Formula & Symmetry & Method & Predicted band gap with SOC [eV] \\
\hline
K2NiPb3O9 & R3 & ML-r²SCAN & 0.83 \\